Estimated by a model fitted to DFT

Calculations on silver incorporated on the silicon sublattice neighboring arsenic incorporated on the silicon sublattice in 4H-SiC with ML-estimated HSE06 hybrid DFT yield a complex binding energy (Ag_Si (q = -2) + As_Si (q = +1) -> (Ag_Si-As_Si) (q = -1), energy released on pairing) of 0.92 eV.
With surrogate HSE06 hybrid DFT, we obtain for tellurium incorporated on the sulfur sublattice neighboring a sodium interstitial defect in 2H-MoS₂ a complex binding energy (neutral defects, energy released on pairing) of 0 eV.
With ML-HSE06 hybrid DFT, we obtain for boron incorporated on the magnesium sublattice neighboring nickel incorporated on the magnesium sublattice in MgO a complex binding energy (Fermi energy at the valence band edge, energy released on pairing) of 0.34 eV.
Calculations on boron incorporated on the hafnium sublattice neighboring tantalum incorporated on the hafnium sublattice in monoclinic HfO₂ (P2₁/c) with estimated HSE06 hybrid DFT (remark: shallow levels aren't counted) yield a donor level (0/+) above E_v of 0.76 eV.
Calculations on a substitutional boron dopant neighboring a substitutional palladium dopant in Ge with ML-predicted HSE06 hybrid DFT yield a complex binding energy (neutral defects, energy released on pairing) of 0.28 eV.
With ML-estimated r2SCAN meta-GGA, we obtain for Sn migration by the interstitial mechanism in LaAlO3 (R-3c) (rhombohedral, charge +4) a migration barrier of 2.26 eV.
Calculations on beryllium incorporated on the zinc sublattice neighboring a hydrogen interstitial defect in ZnO with ML-HSE06 hybrid DFT yield a complex binding energy (Be_Zn (q = 0) + Hᵢ (q = +1) -> (Be_Zn-Hᵢ) (q = +1), energy released on pairing) of 0.42 eV.
With ML-HSE06 hybrid DFT, we obtain for arsenic incorporated on the germanium sublattice neighboring a carbon interstitial defect in tetragonal GeO₂ a complex binding energy (neutral defects, energy released on pairing) of 1.21 eV.
Calculations on beryllium incorporated on the hafnium sublattice neighboring tantalum incorporated on the hafnium sublattice in ZrHfO₄ (Pc) (an ordered alloy) with ML-estimated HSE06 hybrid DFT (remark: shallow levels aren't counted) yield a double donor level (+/2+) above E_v of 0.74 eV.
With ML-HSE06 hybrid DFT, we obtain for nitrogen incorporated on the arsenic sublattice neighboring a chlorine interstitial defect in GaAs a complex binding energy (N_As (q = 0) + Clᵢ (q = -1) -> (N_As-Clᵢ) (q = -1), energy released on pairing) of 0.65 eV.
With ML-estimated r2SCAN meta-GGA, we obtain for migration of the chromium interstitial in SiGe (F-43m) (ordered zinc-blende, q=0) a migration barrier of 1.03 eV.
Calculations on rhenium incorporated on the tin sublattice neighboring tantalum incorporated on the tin sublattice in rutile SnO₂ with estimated HSE06 hybrid DFT (remark: shallow levels aren't counted) yield a transition level (3+/4+) above E_v of 1.42 eV.
Calculations on magnesium incorporated on the gallium sublattice neighboring yttrium incorporated on the gallium sublattice in β-Ga₂O₃ with ML-predicted HSE06 hybrid DFT (remark: shallow levels aren't counted) yield a donor level (0/+) above E_v of 0.53 eV.
With ML-HSE06 hybrid DFT, we obtain for a gallium-on-oxygen antisite defect neighboring scandium incorporated on the gallium sublattice in ZnGaInO₄ (P2/m) (an ordered alloy) a complex binding energy (Ga_O (q = +1) + Sc_Ga (q = 0) -> (Ga_O-Sc_Ga) (q = +1), energy released on pairing) of 0.23 eV.
Calculations on hafnium incorporated on the lanthanum sublattice neighboring selenium incorporated on the oxygen sublattice in A-type La₂O₃ with surrogate HSE06 hybrid DFT yield a complex binding energy (Hf_La (q = +1) + Se_O (q = +2) -> (Hf_La-Se_O) (q = +3), energy released on pairing) of 0.52 eV.
With estimated HSE06 hybrid DFT, we obtain for boron incorporated on the yttrium sublattice neighboring lanthanum incorporated on the yttrium sublattice in bixbyite Y₂O₃ (remark: shallow levels aren't counted) a double acceptor level (2-/-) above E_v of 5.24 eV.